Estimates, from a fitted model

Columns: ML-estimated enthalpy of formation [eV per atom]; ML-estimated hardness [GPa]; ML-estimated room-temperature thermal conductivity [W/(m K)]
Cd0.27Ni0.73O, -1.24 5.8 7.9
Li2CdCl4, -1.78 0.60 1.26
Al(SeO4)(OH), -1.73 5.4 3.49
SnSb6Te10, -0.16 0.63 0.78
Ca2Cu(PO4)2, -2.76 6.8 3.34
Mn17Co3Si9Ge, -0.35 8.7 4.20
Ti3Ge3H4C7, -0.13 4.75 9.4
ScCo3Ni9, -0.17 3.47 44.1